Estimated by a model fitted to DFT

Compound & Case & Theory & Binding energy (positive if they attract) (P_O(0) + Fe_i(+1) → P_O–Fe_i(+1)) [eV] \\
\hline
monoclinic HfO2 & nearest-neighbor pair of a Fe atom at an interstitial site and P substituting for O & ML-estimated HSE06 & 1.52 \\